At the ML-r2SCAN level, HfSc3Zr4 (space group #25) shows a resistivity times mean free path along best axis of 12.3 ×10⁻¹⁶ Ω m².